Within ML-r2SCAN, Cd7Ag14Ge7S29 (R-3) is found to have an ion-clamped dielectric constant (r²SCAN) of 6.8.